Rough figures, taken from calculations and perturbed at random

A complex of C in place of one O atom and Zn in place of one Ga atom in beta-Ga2O3 [C2/m] was studied in approximate HSE06, where its binding energy (positive if they attract) (C_O(+4) + Zn_Ga(-1) → C_O–Zn_Ga(+3)) equals 1.9 eV.

The Sn_Ga substitutional defect and a single Ga vacancy side by side in wurtzite GaN was studied in approximate HSE06, where its location of ε(0/-1) above the valence band edge equals 1.25 eV.

Within approximate r2SCAN, migration of interstitial Mn in SiC [F-43m] (3C, charge +1) (remark: At the highest saddle the closed shell isn't the lowest electronic state; If the spin changes on the way, to 4 unpaired electrons, the barrier in r2SCAN could be as low as 2.45 eV; If the spin changes on the way, to 4 unpaired electrons, the barrier in HSE06 could be as low as 2.24 eV; If the spin changes on the way, to 2 unpaired electrons, the barrier in r2SCAN in the smaller cell could be as low as 3.25 eV) is found to have a migration barrier (in all three dimensions) of 4.47 eV.

Within approximate HSE06, the Ga_Hf-W_Hf pair in Hf0.5Zr0.5O2 in hafnia's polar orthorhombic form, with Hf and Zr in alternate (001) planes (remark: a level of Ga_Hf–W_Hf may be missing) is found to have a binding energy (positive if they attract) (Ga_Hf(-1) + W_Hf(+1) → Ga_Hf–W_Hf(0)) of 0.54 eV.

Sc at a Hf site paired with Sr in place of one Hf atom in polar orthorhombic HfO2 was studied in approximate HSE06 (remark: the host may rearrange around Sc_Hf–Sr_Hf(+1); the host may rearrange around Sr_Hf(+1)), where its pair binding energy (Sc_Hf(0) + Sr_Hf(+1) → Sc_Hf–Sr_Hf(+1)) equals 0.34 eV.

Ag migration by the interstitial mechanism in CaF2 [Fm-3m] (fluorite-type, charge 0, unpaired electrons: 1) was studied in approximate r2SCAN, where its migration enthalpy (in all three dimensions) equals 0.69 eV.

Within approximate HSE06, the Be-on-B substitution in the first coordination shell of C on the N sublattice in h-BN is found to have a binding energy of the pair in charge state -2 of -1.9 eV.

Within approximate HSE06, the first-neighbour pair formed by the C_O substitutional defect and substitutional C on the Al site in sapphire (Al2O3) (remark: the host may rearrange around C_Al(-3); a level of C_Al–C_O may be missing) is found to have a binding energy for E_F pinned at the conduction band's bottom of -0.01 eV.